Estimates, from a fitted model

compound | ML-estimated enthalpy of formation [eV/atom]
Br<sub>2</sub>O<sub>5</sub> | 0.03
Mn<sub>4</sub>Si<sub>11</sub> | -0.23
LiGaH<sub>2</sub>CO<sub>5</sub> | -1.75
TeH<sub>2</sub> | 0.10
Co<sub>5</sub>Si | -0.20
Ba<sub>2</sub>Sm<sub>4</sub>Ru<sub>3</sub>Se<sub>6</sub>S<sub>8</sub> | -1.55
Br<sub>4</sub>Pd (P2/c) | -0.27
YPd | -0.86
LiS | -1.14
Cu4B2Se7 | -0.20
InSiBr7 | -0.96
BeP<sub>5</sub> | -0.23
Tl<sub>4</sub>Cd<sub>3</sub>W<sub>2</sub>Cl<sub>18</sub> | -1.16
Co<sub>3</sub>Mo<sub>2</sub>Ge<sub>3</sub>O<sub>12</sub> | -1.77
AlSb<sub>3</sub> | -0.14
Zn<sub>5</sub>Ge<sub>2</sub> | -0.01